| compound | space group | system | functional | remark | result |
|---|---|---|---|---|---|
| ordered Cs0.5Rb0.5In0.5Ga0.5Se2 | I-42m, tetragonal | - | ML-r²SCAN+rVV10 | - | average LTC at room temperature excluding isotope scattering, from r2SCAN Boltzmann transport calculations 1.47 W/m-K |
| LuTa on amorphous SiO2 | - | - | ML-r2SCAN | a learned potential made the glass | work of adhesion W_ad for rigid separation 2.94 J/m^2 |
| ordered Hf0.25Ti0.75S2 | P-3m1, trigonal | - | ML-r²SCAN+rVV10 | - | predicted electronic band gap 0.30 eV |
| SrGeO3(11-1)/AlN(11-20) interface | - | - | ML-r²SCAN+rVV10 with HSE06 band edges | - | valence band step from AlN to SrGeO3 -1.55 eV |
| ordered AlSb0.5As0.5 | I-42d, tetragonal | Al-site Co | ML-HSE06 | further charges may be stable | (0/+1) CTL above the VBM 0.01 eV |
| NiB(010)/SrPo(100) | - | - | ML-r²SCAN+rVV10 with HSE06 band edges | this method failed a lab check | Schottky barrier to the conduction band 1.02 eV |
| YSn3 on diamond(110) | - | - | ML-r²SCAN with HSE06 band edges | this method failed a lab check | Schottky barrier to the conduction band 4.15 eV |
| 1L-GaTe on a Tl(0001) electrode | - | - | ML-r²SCAN+rVV10 | - | work of adhesion W_adh for rigid separation 0.37 J/m^2 |
| La4Co11Ge3B3 | Fm-3m | - | ML-PBEsol | - | electron-phonon resistivity at 300 K 67 micro-ohm cm |
| Co5 Hf1 Sc4(001) surface | P4/mmm, tetragonal | - | ML-r2SCAN | - | vacuum work function 3.56 eV |
| Hf1 S3 Zn1 | R3c, rhombohedral | - | ML-r2SCAN | - | predicted electronic band gap 1.89 eV |
| Al2 Ca1(010) surface | Cmmm, orthorhombic | - | ML-r2SCAN | - | vacuum work function 2.91 eV |